Crystal & Symmetry & System & Method & Remark & Result \\
\hline
ordered Ba0.75Ca0.25As2Pt & Pc, no. 7 & - & ML-r2SCAN & - & estimated Eg 0.0 eV \\
InGaAs (In fraction 0.875)–In0.4375Al0.125Ga0.4375As heterointerface (substrate: In0.5Al0.5As(001)) & - & - & ML-HSE06 with spin–orbit coupling & this method failed a lab check & conduction band discontinuity ΔEc (positive if higher in In0.4375Al0.125Ga0.4375As) 0.3 eV \\
C11H14Cl2O & P21, no. 4 & carbon vacancy (Va_C) diffusion, ion charge: 2, path: the easiest & ML-r2SCAN on a learned potential's paths & - & activation barrier for hopping 0.9 eV \\
Ta4Nb2V12O27 & P-1 & - & ML-r2SCAN+U & - & mh* 10 mₑ \\
Zn2Hf4YGe3 & P-3m1, no. 164 & - & ML-r2SCAN & - & incompressibility 115 GPa \\
W–Ni–Zr glass (51 at.% W, 26 at.% Ni and 23 at.% Zr) & - & - & ML-r2SCAN & a learned potential made the glass & ΔE_form 0.2 eV atom⁻¹ \\
InGaN (In fraction 0.1875)–In0.125Al0.75Ga0.125N heterointerface (substrate: Al0.1875Ga0.8125N(10−10)) & - & - & ML-HSE06 with spin–orbit coupling & this method failed a lab check & conduction band discontinuity ΔEc (positive if higher in In0.125Al0.75Ga0.125N) 0.9 eV \\
SnY2S5 & Pnma, no. 62 & - & ML-r2SCAN & - & estimated Eg 1.2 eV \\
In0.75Al0.25As0.375Sb0.625–AlAsSb (Sb fraction 0.875) heterointerface (substrate: In0.5Ga0.5Sb(001)) & - & - & ML-HSE06 with spin–orbit coupling & this method failed a lab check & valence band discontinuity ΔEv (positive if higher in In0.75Al0.25As0.375Sb0.625) 0.1 eV \\
Pbcn FeAl3Si2(100) on Fm-3m PbS(110) & - & - & ML-r2SCAN+rVV10 & this method failed a lab check & ideal work of separation 1.3 J m⁻² \\
monolayer Bi2Te3 on Ru(10-10) & - & - & ML-r2SCAN+rVV10 & - & unrelaxed separation energy per unit area 3.3 J m⁻² \\
PtDySb & F-43m, no. 216 & Mg_Sb & ML-HSE06 & further charges may be stable; 4f levels left out & (0/-1) level relative to the valence band maximum 0.0 eV \\
Al4AuPt & P4/mmm, no. 123 & - & ML-r2SCAN & - & resistivity ρ at 300 K 7 micro-ohm cm \\
carborundum & P3m1, no. 156 & Al_C & ML-r2SCAN with HSE06 band edges & further charges may be stable & (+1/0) level relative to the valence band maximum 1.4 eV \\
Ru3Ga & C2/m & - & ML-r2SCAN & - & heat of formation -0.1 eV atom⁻¹ \\
Pb8BaP3 & C2/m, no. 12 & (100) surface & ML-r2SCAN & - & OH adsorption energy (r2SCAN) -0.5 eV \\
ScIrSeS2 & C2/c & - & ML-r2SCAN+rVV10 & - & r2SCAN-BTE orientationally averaged lattice thermal conductivity at room temperature in the isotopically pure limit 11 W/(m·K) \\
CeY2Nb3O12 & P21 & - & ML-r2SCAN & - & conduction-band effective mass 3 mₑ \\
Pnma YAlO3(110) on Fd-3m Si(111) & - & - & ML-r2SCAN+rVV10 with HSE06 band edges & - & valence band discontinuity ΔEv (positive if higher in YAlO3) -4.3 eV \\
amorphous P0.54Si0.46Ox & - & - & ML-r2SCAN+rVV10 & a learned potential made the glass & ΔE_form -2.5 eV atom⁻¹ \\
RhSrF5 & P212121, no. 19 & - & ML-r2SCAN & - & incompressibility 52 GPa \\
Fe15Rh & Pm-3m, no. 221 & - & ML-r2SCAN & - & mean linear CTE at room temperature 11 ppm/K \\
a-ZrO2 covered by crystalline Ca3Tc & - & - & ML-r2SCAN & a learned potential made the glass; this method failed a lab check & effective work function of the metal on the dielectric 3.5 eV \\
NbCu2TlS4 & Ama2, no. 40 & S_i & ML-r2SCAN with HSE06 band edges & further charges may be stable & (+1/0) level relative to the valence band maximum 0.3 eV \\